# Surrogate-model predictions for real and hypothetical materials

crystal, theory, specific interface energy γ_i [J/m^2]
MoN deposited on Ga2AsP(001), ML-r²SCAN, -2.16
LaNi3 deposited on Ga2AsP(110), ML-r²SCAN, -0.98
LaRh2 deposited on AlGaN2(10-10), ML-r²SCAN, 1.00
Sr deposited on diamond(001), ML-r²SCAN, 3.55
HfSi2 on 4H-SiC(000-1), ML-r²SCAN, 1.71
ScCu2Ga deposited on InGaP2(110), ML-r²SCAN, -0.11
HfGe2 on AlGaAs2(001), ML-r²SCAN, 0.21
VCoSi deposited on c-BN(110), ML-r²SCAN, 4.31
FeNi3 deposited on GaN(0001), ML-r²SCAN, 2.36
"LaZn deposited on Si(001), with segregated Sc", ML-r²SCAN, -0.61
IrSn2 on BP(110), ML-r²SCAN, 1.73
Y5Ge3 deposited on c-BN(110), ML-r²SCAN, 2.66
Mg2Cu deposited on GaN(10-10), ML-r²SCAN, 0.71
LaZn on InAlP2(110), ML-r²SCAN, -1.66
Ti deposited on InP(001), ML-r²SCAN, -1.69
TiCu on GaSb(001), ML-r²SCAN, 0.18
HfRh deposited on Si(111), ML-r²SCAN, -0.18
Nb5Sb4 deposited on SiGe(110), ML-r²SCAN, 0.91
Cr3Ga deposited on AlP(110), ML-r²SCAN, 1.63
TaCr2 on CdSe(0001), ML-r²SCAN, 0.77
Ta2B on 4H-SiC(000-1), ML-r²SCAN, 2.54
PtGa2 on InAlAs2(001), ML-r²SCAN, 0.79
AgZn on ZnO(0001), ML-r²SCAN, 0.90
Hf3Rh5 deposited on Ge(110), ML-r²SCAN, 0.62
Re deposited on InGaP2(001), ML-r²SCAN, 1.02
ErPt3 deposited on 4H-SiC(000-1), ML-r²SCAN, 1.00
YIr2 on GaP(001), ML-r²SCAN, 0.31
Y deposited on GaP(110), ML-r²SCAN, -3.20
ZrB12 on ZnS(110), ML-r²SCAN, 1.57
HfRh3 deposited on Cd2SeTe(001), ML-r²SCAN, 0.60
CoAl deposited on Si(110), ML-r²SCAN, 0.87
RuAl deposited on CdTe(001), ML-r²SCAN, 1.02